Surrogate-model predictions

[estimated HSE] 4H-SiC [P6₃mc], interstitial vanadium atom paired with Sc substituting for Si (remark: shallow levels aren't counted): acceptor ionization energy (0/-1) = 2.73 eV
[ML-estimated HSE] ferroelectric orthorhombic HfO₂, interstitial Ni atom paired with an interstitial C atom: complex binding energy (neutral defects, energy cost of separating the pair) = 0.92 eV